CsNd2CuSe3S (space group Cmcm) / ML-HSE06 hybrid DFT (remark: 4f moments left out) / net spin moment 0.000 Bohr magnetons per atom